Estimated by a model fitted to DFT

Compound	Functional	Remark	Result
film of hexagonal NbN (10$\bar{1}$0) on cubic InAs (110)	ML-r²SCAN+rVV10	this method failed a lab check: work of separation	interface separation energy 0.69 J/m²
film of Ru (0001) on C (0001) (graphite structure)	ML-r²SCAN+rVV10	this method failed its lab check	work of interfacial separation per unit area 0.78 J/m²
film of Li (110) on ScB$_2$ (10$\bar{1}$1) (aluminium diboride structure)	ML-r²SCAN+rVV10	this method has passed no lab check, and failed one on pairs that react	work of interfacial separation per unit area 1.89 J/m²
P4/nmm Ba2OTe(001) on P21/m HfSe3(10-1)	ML-r²SCAN+rVV10	-	interface separation energy 0.41 J/m²
film of tetragonal BaNb$_4$O$_6$ (001) on anti-Ruddlesden–Popper Ca$_4$Bi$_2$O (001)	ML-r²SCAN+rVV10	this method failed a lab check: work of separation	interface separation energy 0.95 J/m²
film of monoclinic Pt$_5$Se$_4$ (001) on hexagonal ZnO (0001)A	ML-r²SCAN+rVV10	this method failed a lab check: work of separation	interface separation energy 0.93 J/m²
film of trigonal Ni$_2$In$_3$ (0001) on cubic HoTl (110)	ML-r²SCAN+rVV10	-	interface separation energy 2.02 J/m²
film of Sr (001) on Si$_3$N$_4$ (10$\bar{1}$0) (α-silicon nitride structure)	ML-r²SCAN+rVV10	this method failed its lab check	work of interfacial separation per unit area 2.03 J/m²